Estimated by a model fitted to DFT

Q: What does ML-estimated r2SCAN+rVV10 give for the NbSi2 (0001)–CuAu (101) interface (remark: this method has passed no lab check, and failed one on pairs that react)?
A: The separation work is 3.03 J/m^2.

Q: What does ML-estimated r2SCAN+rVV10 give for Pm-3m LaZn(100) on R-3m KNdTe2(10-11) (remark: this method failed a lab check: work of separation)?
A: The ideal work of separation (W_sep) is 0.81 J/m^2.

Q: What does ML-estimated r2SCAN+rVV10 give for a film of orthorhombic ScSi (001) on cubic ZrRu (100)?
A: The ideal work of separation (W_sep) is 3.75 J/m^2.

Task: estimate the ML-estimated r2SCAN+rVV10 result for a film of orthorhombic FeAl3Si2 (110) on rhombohedral RbNdSe2 (10-14) (remark: this method failed a lab check: work of separation).
Answer: ideal work of separation (W_sep) 0.89 J/m^2

Task: estimate the ML-estimated r2SCAN+rVV10 result for a film of TiSi2 (001) (Fddd) on rhombohedral Pt2Te3 (0001).
Answer: ideal work of separation (W_sep) 0.98 J/m^2

Q: What does ML-estimated r2SCAN+rVV10 give for a film of cubic Ir (111) on tetragonal V8N (110)?
A: The ideal work of separation (W_sep) is 6.31 J/m^2.

Q: What does ML-estimated r2SCAN+rVV10 give for a film of monoclinic ZrS3 (001) on trigonal La2O2S (0001)?
A: The ideal work of separation (W_sep) is 0.44 J/m^2.

Q: What does ML-estimated r2SCAN+rVV10 give for a film of β-CdUO4 (010) on scheelite ZrGeO4 (001)?
A: The ideal work of separation (W_sep) is 0.85 J/m^2.

Task: estimate the ML-estimated r2SCAN+rVV10 result for a film of tetragonal NbP (001) on cubic YSe (100).
Answer: ideal work of separation (W_sep) 2.19 J/m^2

Task: estimate the ML-estimated r2SCAN+rVV10 result for a film of cubic LaSb (100) on cubic CsHgF3 (100) (remark: this method failed a lab check: work of separation).
Answer: ideal work of separation (W_sep) 2.25 J/m^2

Q: What does ML-estimated r2SCAN+rVV10 give for a film of orthorhombic K2SO4 (100) on trigonal MgBr2 (0001)?
A: The ideal work of separation (W_sep) is 0.14 J/m^2.

Q: What does ML-estimated r2SCAN+rVV10 give for a film of α-V3S (101) on orthorhombic Cu3Sn (100)?
A: The ideal work of separation (W_sep) is 2.71 J/m^2.

Q: What does ML-estimated r2SCAN+rVV10 give for a film of Pu2C3-type Y2C3 (100) on tetragonal ZnGa2Se4 (001) (remark: this method failed a lab check: work of separation)?
A: The ideal work of separation (W_sep) is 2.59 J/m^2.

Q: What does ML-estimated r2SCAN+rVV10 give for a film of cubic TmMg (100) on hexagonal Pt2Si3 (10-10)?
A: The ideal work of separation (W_sep) is 3.3 J/m^2.

Task: estimate the ML-estimated r2SCAN+rVV10 result for a film of rhombohedral YOF (01-12) on calcium ferrite-type SrIn2O4 (100).
Answer: ideal work of separation (W_sep) 1.06 J/m^2

Q: What does ML-estimated r2SCAN+rVV10 give for the BaO (110)–Zn (0001) interface (remark: this method failed a lab check: a work of adhesion's change between two substrates)?
A: The separation work is 1.1 J/m^2.

Task: estimate the ML-estimated r2SCAN+rVV10 result for a film of cubic LiI (110) on cubic GaSb (110).
Answer: ideal work of separation (W_sep) 0.54 J/m^2

Q: What does ML-estimated r2SCAN+rVV10 give for P-3m1 MgO2H2(0001) on F-43m CuI(111)B?
A: The ideal work of separation (W_sep) is 0.23 J/m^2.

Q: What does ML-estimated r2SCAN+rVV10 give for a film of cubic FeCo (110) on tetragonal La2O2Te (101) (remark: this method failed a lab check: work of separation)?
A: The ideal work of separation (W_sep) is 0.97 J/m^2.

Task: estimate the ML-estimated r2SCAN+rVV10 result for a film of cubic GeTe (110) on monoclinic Te2O5 (001).
Answer: ideal work of separation (W_sep) 0.62 J/m^2

Q: What does ML-estimated r2SCAN+rVV10 give for a film of cubic MgAg (100) on monoclinic ZrO2 (11-1) (remark: this method failed a lab check: work of separation)?
A: The ideal work of separation (W_sep) is 1.24 J/m^2.

Q: What does ML-estimated r2SCAN+rVV10 give for R-3m Sr2NBr(0001) on P21/m In6S7(101)?
A: The ideal work of separation (W_sep) is 0.54 J/m^2.

Q: What does ML-estimated r2SCAN+rVV10 give for a film of rhombohedral MoS2 (0001) on orthorhombic As2O5 (100)?
A: The ideal work of separation (W_sep) is 0.35 J/m^2.

Task: estimate the ML-estimated r2SCAN+rVV10 result for a film of hexagonal Zr3Al3C5 (0001) on orthorhombic Ag2SeO4 (001) (remark: this method failed a lab check: work of separation).
Answer: ideal work of separation (W_sep) 3.24 J/m^2

Task: estimate the ML-estimated r2SCAN+rVV10 result for a film of B2 NdCd (110) on rhombohedral NdAlO3 (0001) (remark: this method failed a lab check: work of separation).
Answer: ideal work of separation (W_sep) 1.49 J/m^2

Task: estimate the ML-estimated r2SCAN+rVV10 result for P-6m2 ZrTe(11-20) on Pnma SrCaSi(001) (remark: this method failed a lab check: work of separation).
Answer: ideal work of separation (W_sep) 0.95 J/m^2

Task: estimate the ML-estimated r2SCAN+rVV10 result for a film of cubic LuPd (100) on α-Al (110).
Answer: ideal work of separation (W_sep) 2.9 J/m^2

Q: What does ML-estimated r2SCAN+rVV10 give for a film of cubic Laves phase NdMg2 (110) on cubic CsPbBr3 (110) (remark: this method failed a lab check: work of separation)?
A: The ideal work of separation (W_sep) is 1.38 J/m^2.

Task: estimate the ML-estimated r2SCAN+rVV10 result for P4/mmm SrNb4O6(001) on Pa-3 MgSe2(100) (remark: this method failed a lab check: work of separation).
Answer: ideal work of separation (W_sep) 1.03 J/m^2

Q: What does ML-estimated r2SCAN+rVV10 give for R-3m PdCoO2(01-12) on Pnma Ni3B(001)?
A: The ideal work of separation (W_sep) is 2.56 J/m^2.

Q: What does ML-estimated r2SCAN+rVV10 give for a film of orthorhombic HfSi2 (021) on TiSi2 (001) (Cmcm)?
A: The ideal work of separation (W_sep) is 2.21 J/m^2.

Q: What does ML-estimated r2SCAN+rVV10 give for a film of rhombohedral Ni3Se2 (10-11) on zircon-type ZrSiO4 (110) (remark: this method failed a lab check: work of separation)?
A: The ideal work of separation (W_sep) is 0.41 J/m^2.